1. Pm-3m TiIr3(110) on Fm-3m BaO(100), fit 2: ML-r²SCAN+rVV10 (remark: this method failed a lab check) work of separation W_sep 1.66 J m⁻²
2. R-3 MgPSe3(0001) on Pm-3m BaSnO3(100): ML-r²SCAN+rVV10 (remark: this method failed a lab check) work of separation W_sep 0.38 J m⁻²
3. hexagonal YSi₂(10-10)/tetragonal CrO₂(110), coincidence cell 2: ML-r²SCAN+rVV10 (remark: this method failed a lab check) work of separation W_sep 3.22 J m⁻²
4. Pnnm CuSe2(010) on R-3c Al2O3(0001): ML-r²SCAN+rVV10 (remark: this method failed a lab check) work of separation W_sep 0.56 J m⁻²
5. P-6m2 LiPd(10-10) on Fm-3m AgCl(100): ML-r²SCAN+rVV10 (remark: this method failed a lab check) work of separation W_sep 1.47 J m⁻²
6. Fm-3m NaCl(110) on Fm-3m BaSe(100): ML-r²SCAN+rVV10 (remark: this method failed a lab check) work of separation W_sep 0.39 J m⁻²
7. P-421c Pd4Se(001) on P-4m2 AlGaAs2(001) [zincblende (100)]: ML-r²SCAN+rVV10 (remark: this method failed a lab check) work of separation W_sep 2.54 J m⁻²
8. P41212 SiO2(001) on Fm-3m La(100), fit 4: ML-r²SCAN+rVV10 (remark: this method failed a lab check) work of separation W_sep 2.95 J m⁻²
9. monoclinic AlGa₃N₄(010) [wurtzite (11-20)]/hexagonal Ti(10-10): ML-r²SCAN+rVV10 (remark: this method failed a lab check) work of separation W_sep 4.24 J m⁻²
10. tetragonal InGaSb₂(112) [zincblende (110)]/orthorhombic CdP₂(010), coincidence cell 4: ML-r²SCAN+rVV10 (remark: this method failed a lab check) work of separation W_sep 0.69 J m⁻²
11. ε-GaSe(0001)/tetragonal MgF₂(110): ML-r²SCAN+rVV10 (remark: this method failed a lab check) work of separation W_sep 0.22 J m⁻²
12. body-centered cubic V(110)/apatite Ca₅P₃O₁₂F(0001): ML-r²SCAN+rVV10 (remark: this method failed a lab check) work of separation W_sep 0.95 J m⁻²
13. R-3m Sr3V2O8(0001) on Fm-3m K2S(111), fit 2: ML-r²SCAN+rVV10 (remark: this method failed a lab check) work of separation W_sep 0.71 J m⁻²
14. Pm-3m YMg(100) on R-3c Fe2O3(0001): ML-r²SCAN+rVV10 (remark: this method failed a lab check) work of separation W_sep 4.90 J m⁻²
15. tetragonal MgSiAs₂(001)/pyrite-type PtAs₂(100): ML-r²SCAN+rVV10 (remark: this method failed a lab check) work of separation W_sep 1.73 J m⁻²
16. hexagonal ZnO(11-20)/rhombohedral Sr₂NI(0001): ML-r²SCAN+rVV10 (remark: this method failed a lab check) work of separation W_sep 0.37 J m⁻²
17. I222 Ag2BaSnSe4(100) on R-3m RbLaO2(10-14), fit 2: ML-r²SCAN+rVV10 (remark: this method failed a lab check) work of separation W_sep 0.34 J m⁻²
18. Im-3m W(100) on P63/mcm Ta5N6(0001): ML-r²SCAN+rVV10 (remark: this method failed a lab check) work of separation W_sep 4.48 J m⁻²
19. oP₁₀-CrB₄(101)/tetragonal CsAgO(110), coincidence cell 2: ML-r²SCAN+rVV10 (remark: this method failed a lab check) work of separation W_sep 0.94 J m⁻²
20. Fm-3m NbC(100) on P63/mmc GaS(0001): ML-r²SCAN+rVV10 (remark: this method failed a lab check) work of separation W_sep 0.48 J m⁻²
21. cubic BaF₂(110)/cubic SiC₂N₄(100): ML-r²SCAN+rVV10 (remark: this method failed a lab check) work of separation W_sep 0.63 J m⁻²
22. β-Ta₂N(10-10)/cubic SrS(100): ML-r²SCAN+rVV10 (remark: this method failed a lab check) work of separation W_sep 1.36 J m⁻²
23. face-centered cubic Pt(111)/hexagonal MnSb(10-10): ML-r²SCAN+rVV10 (remark: this method failed a lab check) work of separation W_sep 2.76 J m⁻²
24. orthorhombic MoGe₂(100)/cubic GaAs(100): ML-r²SCAN+rVV10 (remark: this method failed a lab check) work of separation W_sep 1.98 J m⁻²
25. monoclinic Ba₂TiO₄(010)/monoclinic SrGeO₃(10-1): ML-r²SCAN+rVV10 (remark: this method failed a lab check) work of separation W_sep 0.85 J m⁻²
26. orthorhombic Bi₂S₃(100)/cubic PbTe(110), coincidence cell 2: ML-r²SCAN+rVV10 (remark: this method failed a lab check) work of separation W_sep 0.35 J m⁻²
27. F-43m LuNiSb(110) on Fd-3m Si(110), fit 2: ML-r²SCAN+rVV10 (remark: this method failed a lab check) work of separation W_sep 2.25 J m⁻²
28. P4/mmm TiAlN2(001) [rock salt (100)] on Fd-3m Ca2Ta2O7(110): ML-r²SCAN+rVV10 (remark: this method failed a lab check) work of separation W_sep 1.35 J m⁻²
29. hexagonal CrSb(10-10)/orthorhombic LaYO₃(100), coincidence cell 2: ML-r²SCAN+rVV10 (remark: this method failed a lab check) work of separation W_sep 1.13 J m⁻²
30. body-centered cubic W(110)/rhombohedral AlF₃(11-20): ML-r²SCAN+rVV10 (remark: this method failed a lab check) work of separation W_sep 0.92 J m⁻²
31. hexagonal WC(10-10)/cubic Si(110): ML-r²SCAN+rVV10 (remark: this method failed a lab check) work of separation W_sep 3.30 J m⁻²
32. P63/mmc Ru(0001) on Cmc21 Si2N2O(110): ML-r²SCAN+rVV10 (remark: this method failed a lab check) work of separation W_sep 2.25 J m⁻²